| Crystal | Symmetry | System | Method | Remark | Result |
|---|---|---|---|---|---|
| Fm-3m Co2FeAl(110) on Fm-3m CoSi2(111) | - | - | ML-r²SCAN+rVV10 | this method failed a lab check | interfacial work of separation 3.90 J/m² |
| cubic LiBr(110) on top of orthorhombic ScAlN2(110) [wurtzite (10-10)], coincidence cell 2 | - | - | ML-r²SCAN+rVV10 with HSE06 band edges | - | valence band discontinuity ΔEv (positive if higher in LiBr) -1.27 eV |
| Mn2In7Ni2Ir22Pt7 | P-31m | (10-10) surface | ML-r2SCAN | - | surface formation energy 1.98 J/m² |
| O5 Rb3 Re1 | P2/c, No. 13 | - | ML-r2SCAN | - | conduction-band effective mass 4.4 m₀ |
| C1 F1 K1 O3 Zn1 | P-6c2, No. 188 | at T = 300 K | ML-r2SCAN | - | isotopically pure κph 1.38 W/m-K |
| K3NaC2N4 | Cmcm | - | ML-HSE06 | - | clamped-ion dielectric permittivity ε(∞) 2.63 |
| C(110) (diamond structure)/Re(0001) interface | - | - | ML-r²SCAN+rVV10 with HSE06 band edges | - | n-type SBH 4.21 eV |
| GdFeIrO6 | Cmcm | - | ML-r²SCAN+U | - | hole effective mass mh* 2.67 m₀ |
| PaV3Cu2Ag4I2O21 | Immm | - | ML-r2SCAN | - | high-frequency dielectric constant ε∞ (r2SCAN) 5.24 |
| CdGa2SiP4 | P-42m | interstitial C, in the growth that favours it most | ML-r²SCAN with HSE06 band edges | further charges may be stable | formation energy with the Fermi level at midgap 3.98 eV |
| Mg5ZnSn | P4/mmm | - | ML-r2SCAN | - | unscreened plasma frequency 5.15 eV |
| Au3 Y2 Zn9 | Amm2, No. 38 | - | ML-r2SCAN | - | B0 101 GPa |
| YS on a ZnO(0001) substrate | - | - | ML-r²SCAN with HSE06 band edges | this method failed a lab check | n-type SBH -0.19 eV |
| Hf3 Pd2 Zn3 | P-62m, No. 189 | - | ML-r2SCAN | - | predicted band gap Eg 0.00 eV |
| C2 O6 Pb1(1 0 0) surface | Pa-3, No. 205 | from the bulk band edges | ML-r2SCAN | - | ionization potential 8.64 eV |
| Mg1 Rh3 Si2 | Imm2, No. 44 | - | ML-r2SCAN | - | B0 182 GPa |
| As2 Ca6 Ga2 Mg5 S10 | Cm, No. 8 | - | ML-r2SCAN | - | E_form -1.75 eV/atom |
| CsC2O2 | C2/m | (001) surface, from the bulk band edges | ML-r²SCAN+U | - | ionization potential 4.32 eV |
| Ge11 K1 Na2 | P21, No. 4 | - | ML-r2SCAN | - | B0 48.3 GPa |
| Zr4Au2C3 | P4/mmm | (112) surface | an ML model of the study of adsorption in HSE06+D4 (starting from r²SCAN+rVV10's structures) | - | ΔE_S* (HSE06+D4) -3.06 eV |
| Se38Te34As14Ge14 glass | - | - | ML-r²SCAN+D3 | a learned potential made the glass | predicted energy gap excluding band tails 1.30 eV |
| Nb-terminated Nb2AlC(0001) (211 MAX type)/Co(0001) interface | - | - | ML-r²SCAN+rVV10 | this method failed a lab check | interfacial work of separation 5.12 J/m² |
| Ge1 Mg1 O6 Sb1 | P-6m2, No. 187 | - | ML-r2SCAN | - | unscreened plasma frequency 1.21 eV |
| glassy Ni70As16Si10W4 | - | - | ML-r2SCAN | a learned potential made the glass | material density 8.74 g cm⁻³ |